Machine-learning estimates (not simulated directly)

ML-r2SCAN with HSE06 band edges gives a vanadium atom occupying a W lattice site in Li7ErSbWO10F (P1, no. 1) (remark: further charges may be stable; 4f levels left out) a transition level above valence band (0/-1) of 1.7 eV.

ML-DD-RSH-CAM gives a Ca atom occupying a Cd lattice site (Ca(Cd)) in Zn2CdGa3Sb3Te3 (Cc, no. 9) (remark: further charges may be stable) a transition level above valence band (0/-1) of 1.5 eV.

ML-HSE06 predicts that a N atom occupying a Te lattice site (N(Te)) in Ga2TeS2 (Cc, no. 9) (remark: further charges may be stable) has a transition level above valence band (0/-1) of 0.2 eV.

ML-DD-RSH-CAM gives a Cu atom occupying a Zn lattice site (Cu(Zn)) in ZnCN2 (I-42d, no. 122) (remark: further charges may be stable) a transition level above valence band (0/-1) of 3.6 eV.